Machine-learning estimates, not calculations

## tetragonal CoPt(001)/cubic Na3OCl(100)
ML-r2SCAN+rVV10 results
remark: this method failed a lab check: work of separation
work of separation per unit area: 1.3 J m⁻²

## P42/mnm MoO2(101) on Pm-3m Ni3Si(111)
ML-r2SCAN+rVV10 results
work of separation per unit area: 2.2 J m⁻²